# Predictions of a model fitted to DFT for materials that may not exist

Formula & Functional & Remark & Result \\
\hline
In₀.₅Al₀.₀₆₂₅Ga₀.₄₃₇₅As–Mg₀.₅Hg₀.₅Se heterointerface (substrate: GaAs(001)) & ML-HSE06+SOC & this method failed a lab check & valence band step from Hg₀.₅Mg₀.₅Se to In₀.₅Al₀.₀₆₂₅Ga₀.₄₃₇₅As 0.77 eV \\
Zn0.375Cd0.625Se/Al0.25Ga0.75As on InP(001) & ML-HSE06+SOC & this method failed a lab check & valence band step from Al₀.₂₅Ga₀.₇₅As to Zn₀.₃₇₅Cd₀.₆₂₅Se -0.84 eV \\
In0.625Ga0.375As0.875P0.125/In0.875Ga0.125As0.6875P0.3125 on InP(001) & ML-HSE06+SOC & this method failed a lab check & valence band step from In₀.₈₇₅Ga₀.₁₂₅As₀.₆₈₇₅P₀.₃₁₂₅ to In₀.₆₂₅Ga₀.₃₇₅As₀.₈₇₅P₀.₁₂₅ 0.02 eV \\
In0.1875Ga0.8125As/Al0.25Ga0.75As0.9375P0.0625 on GaAs(001) & ML-HSE06+SOC & this method failed a lab check & valence band step from Al₀.₂₅Ga₀.₇₅As₀.₉₃₇₅P₀.₀₆₂₅ to In₀.₁₈₇₅Ga₀.₈₁₂₅As 0.25 eV \\
MgS/Al0.125Ga0.875As0.625P0.375 on Ge(110) & ML-HSE06+SOC & this method failed a lab check & valence band step from Al₀.₁₂₅Ga₀.₈₇₅As₀.₆₂₅P₀.₃₇₅ to MgS -2.39 eV \\
GaSb₀.₉₃₇₅As₀.₀₆₂₅–Hg₀.₁₈₇₅Zn₀.₈₁₂₅Se₀.₈₇₅Te₀.₁₂₅ heterointerface (substrate: GaSb(001)) & ML-HSE06+SOC & this method failed a lab check & valence band step from Hg₀.₁₈₇₅Zn₀.₈₁₂₅Se₀.₈₇₅Te₀.₁₂₅ to GaAs₀.₀₆₂₅Sb₀.₉₃₇₅ 0.89 eV \\
In0.0625Al0.75Ga0.1875N/Al0.8125Ga0.1875N on GaN(0001) & ML-HSE06+SOC & this method failed a lab check & valence band step from Al₀.₈₁₂₅Ga₀.₁₈₇₅N to In₀.₀₆₂₅Al₀.₇₅Ga₀.₁₈₇₅N 0.01 eV \\
Cd₀.₈₁₂₅Zn₀.₁₈₇₅Se–Ga₀.₃₁₂₅In₀.₆₈₇₅P heterointerface (substrate: InP(001)) & ML-HSE06+SOC & this method failed a lab check & valence band step from In₀.₆₈₇₅Ga₀.₃₁₂₅P to Zn₀.₁₈₇₅Cd₀.₈₁₂₅Se -0.39 eV \\
AlP₀.₆₈₇₅As₀.₃₁₂₅–In₀.₄₃₇₅Ga₀.₅₆₂₅As₀.₉₃₇₅Sb₀.₀₆₂₅ heterointerface (substrate: GaAs(001)) & ML-HSE06+SOC & this method failed a lab check & valence band step from In₀.₄₃₇₅Ga₀.₅₆₂₅As₀.₉₃₇₅Sb₀.₀₆₂₅ to AlAs₀.₃₁₂₅P₀.₆₈₇₅ -1.07 eV \\
InP₀.₅₆₂₅As₀.₄₃₇₅–Al₀.₁₈₇₅In₀.₈₁₂₅As heterointerface (substrate: InP(001)) & ML-HSE06+SOC & this method failed a lab check & valence band step from In₀.₈₁₂₅Al₀.₁₈₇₅As to InAs₀.₄₃₇₅P₀.₅₆₂₅ -0.16 eV \\
GaSb₀.₂₅As₀.₇₅–Ge₀.₈₇₅Si₀.₁₂₅ heterointerface (substrate: GaAs(001)) & ML-HSE06+SOC & this method failed a lab check & valence band step from Si₀.₁₂₅Ge₀.₈₇₅ to GaAs₀.₇₅Sb₀.₂₅ -0.10 eV \\
ZnTe₀.₈₇₅Se₀.₁₂₅–AlP heterointerface (substrate: InP(001)) & ML-HSE06+SOC & this method failed a lab check & valence band step from AlP to ZnSe₀.₁₂₅Te₀.₈₇₅ 0.63 eV \\
GaSb₀.₅As₀.₅–Al₀.₃₇₅Ga₀.₆₂₅As₀.₃₁₂₅Sb₀.₆₈₇₅ heterointerface (substrate: GaSb(001)) & ML-HSE06+SOC & this method failed a lab check & valence band step from Al₀.₃₇₅Ga₀.₆₂₅As₀.₃₁₂₅Sb₀.₆₈₇₅ to GaAs₀.₅Sb₀.₅ 0.13 eV \\
Ga₀.₆₂₅In₀.₃₇₅Sb–Ga₀.₄₃₇₅In₀.₅₆₂₅P heterointerface (substrate: GaSb(110)) & ML-HSE06+SOC & this method failed a lab check & valence band step from In₀.₅₆₂₅Ga₀.₄₃₇₅P to In₀.₃₇₅Ga₀.₆₂₅Sb 0.83 eV \\
In₀.₀₆₂₅Al₀.₉₃₇₅As₀.₈₁₂₅P₀.₁₈₇₅–CdS heterointerface (substrate: AlAs(110)) & ML-HSE06+SOC & this method failed a lab check & valence band step from CdS to In₀.₀₆₂₅Al₀.₉₃₇₅As₀.₈₁₂₅P₀.₁₈₇₅ 0.90 eV \\
In0.8125Al0.125Ga0.0625As/In0.6875Al0.3125As on In0.875Al0.125As(001) & ML-HSE06+SOC & this method failed a lab check & valence band step from In₀.₆₈₇₅Al₀.₃₁₂₅As to In₀.₈₁₂₅Al₀.₁₂₅Ga₀.₀₆₂₅As 0.06 eV \\